Learned estimates of DFT results for real and hypothetical materials

Rb2PtS2 (011) grown on t-HfO2 (001) / ML-r²SCAN+rVV10 with HSE06 band edges / barrier height for holes going from Rb2PtS2 to HfO2 4.39 eV
ZrMo2O8 (11-1) grown on In4Sn3O12 (01-1) / ML-r²SCAN+rVV10 with HSE06 band edges / barrier height for holes going from ZrMo2O8 to In4Sn3O12 -0.22 eV
Ag2BaGeS4 (001) grown on CaCrO4 (100) / ML-r²SCAN+rVV10 with HSE06 band edges / barrier height for holes going from Ag2BaGeS4 to CaCrO4 3.01 eV
CaO2H2 (0001) grown on Cu2O (110) / ML-r²SCAN+rVV10 with HSE06 band edges / barrier height for holes going from CaO2H2 to Cu2O -3.19 eV
ScNiSb (110) grown on RuTe2 (110) / ML-r²SCAN+rVV10 with HSE06 band edges / barrier height for holes going from ScNiSb to RuTe2 1.02 eV
As2Te3 (201) grown on K3Bi (0001) / ML-r²SCAN+rVV10 with HSE06 band edges / barrier height for holes going from As2Te3 to K3Bi -0.53 eV
Fm-3m SrF2(110) on P42/mnm Bi2MgO6(110) / ML-r²SCAN+rVV10 with HSE06 band edges / barrier height for holes going from SrF2 to Bi2MgO6 -1.61 eV
SrN6 (011) grown on HfSiO4 (110) / ML-r²SCAN+rVV10 with HSE06 band edges / barrier height for holes going from SrN6 to HfSiO4 1.66 eV
P-1 Nb2Se9(010) on R-3c Al2O3(0001) / ML-r²SCAN+rVV10 with HSE06 band edges / barrier height for holes going from Nb2Se9 to Al2O3 1.80 eV
Pn-3m Cu2O(110) on P42/mcm AgTaF6(001) / ML-r²SCAN+rVV10 with HSE06 band edges / barrier height for holes going from Cu2O to AgTaF6 3.03 eV
Fm-3m LiBr(100) on Pm-3m LaAlO3(110) / ML-r²SCAN+rVV10 with HSE06 band edges / barrier height for holes going from LiBr to LaAlO3 0.52 eV
Zr3GeO8 (101) grown on Ca2Ga2O5 (010) / ML-r²SCAN+rVV10 with HSE06 band edges / barrier height for holes going from Zr3GeO8 to Ca2Ga2O5 -0.77 eV
NaCl (100) grown on InAs (110) / ML-r²SCAN+rVV10 with HSE06 band edges / barrier height for holes going from NaCl to InAs -3.10 eV
R-3m RbTmS2(10-14) on F-43m BN(100) / ML-r²SCAN+rVV10 with HSE06 band edges (remark: 4f levels left out) / barrier height for holes going from RbTmS2 to BN -0.38 eV
BaF2 (110) grown on PbTi3O7 (001) / ML-r²SCAN+rVV10 with HSE06 band edges / barrier height for holes going from BaF2 to PbTi3O7 -3.09 eV
P-31m CdAs2O6(10-11) on Fm-3m SrF2(111), fit 2 / ML-r²SCAN+rVV10 with HSE06 band edges / barrier height for holes going from CdAs2O6 to SrF2 1.31 eV
cubic GeTe (100) grown on CaGa4O7 (20-1) / ML-r²SCAN+rVV10 with HSE06 band edges / barrier height for holes going from GeTe to CaGa4O7 3.54 eV
I4mm Pb2ZrTiO6(110) [perovskite (100)] on Fm-3m GeTe(111) / ML-r²SCAN+rVV10 with HSE06 band edges / barrier height for holes going from Pb2ZrTiO6 to GeTe -2.54 eV
Sc2Se3 (001) grown on AgInTe2 (001) / ML-r²SCAN+rVV10 with HSE06 band edges / barrier height for holes going from Sc2Se3 to AgInTe2 -0.27 eV
KN3 (112) grown on Cu2ZnSnS4 (100) / ML-r²SCAN+rVV10 with HSE06 band edges / barrier height for holes going from KN3 to Cu2ZnSnS4 -1.15 eV
Rb2O (110) grown on CuGaSe2 (101) / ML-r²SCAN+rVV10 with HSE06 band edges / barrier height for holes going from Rb2O to CuGaSe2 0.13 eV
SnSe (010) (Cmcm) grown on BiO2 (100) / ML-r²SCAN+rVV10 with HSE06 band edges / barrier height for holes going from SnSe to BiO2 1.98 eV
CaB2O4 (001) grown on Li2O (111) / ML-r²SCAN+rVV10 with HSE06 band edges / barrier height for holes going from CaB2O4 to Li2O -1.76 eV
ThOS (001) grown on Ca4Al6O13 (100) / ML-r²SCAN+rVV10 with HSE06 band edges / barrier height for holes going from ThOS to Ca4Al6O13 0.81 eV